These calculated values have been blurred a little, so none is exact

crystal  space group  system  functional  E(0/-1) - E_VBM [eV]
monoclinic hafnia  P2_1/c  O vacancy paired with Ba replacing Hf  approximate HSE06  4.29